Surrogate-model predictions for possibly hypothetical materials (not calculations)

Calculations on K2Sb2S7 in C2/c (at 300 K) with ML-DFT (r2SCAN) yield an isotope-pure lattice thermal conductivity (LTC) of 0.6 W/(m·K).

Calculations on Cu2BaTe2Se6 in P-1 (at 300 K) with ML-r2SCAN+rVV10 yield an isotope-pure lattice thermal conductivity (LTC) of 0.6 W/(m·K).

With ML-DFT (r2SCAN), we obtain for BiNi2Cu2AcS6 in P-1 (temperature: 300) a direction-averaged phonon thermal conductivity of the isotopically pure crystal at 300 K from the Boltzmann transport equation with r2SCAN of 1.3 W/(m·K).

Calculations on Cr3ScY2Te6S3 in P2_1/m with ML-r2SCAN+rVV10 yield a direction-averaged phonon thermal conductivity of the isotopically pure crystal at 300 K from the Boltzmann transport equation with r2SCAN of 2.1 W/(m·K).

With ML-DFT (r2SCAN), we obtain for Ga3Cd2Mg7AsO16 in P2_1 (at 300 K) an isotope-pure lattice thermal conductivity (LTC) of 7 W/(m·K).

With ML-r2SCAN+U, we obtain for MnNaRb2F6 in C2/m (at 300 K) an isotope-pure lattice thermal conductivity (LTC) of 1.2 W/(m·K).

With ML-r2SCAN+U+rVV10, we obtain for SnInF4 in C2/m (at 300 K) an isotope-pure lattice thermal conductivity (LTC) of 1.1 W/(m·K).

Calculations on Pb2SnMg3O9 in Pm-3m (at 300 K) with ML-r2SCAN+U yield an isotope-pure lattice thermal conductivity (LTC) of 7 W/(m·K).

Calculations on CoGdB3O7 in Cmme (at 300 K) with ML-r2SCAN+U yield an isotope-pure lattice thermal conductivity (LTC) of 10 W/(m·K).

Calculations on CaTi3(BO3)4 in C2 (at 300 K) with ML-r2SCAN+U yield an isotope-pure lattice thermal conductivity (LTC) of 6 W/(m·K).

With ML-DFT (r2SCAN), we obtain for BaSrV4N8 in P-31m (at 300 K) an isotope-pure lattice thermal conductivity (LTC) of 6 W/(m·K).

With ML-DFT (r2SCAN), we obtain for SrAs4PdO8 in Pnn2 (at 300 K) an isotope-pure lattice thermal conductivity (LTC) of 1.2 W/(m·K).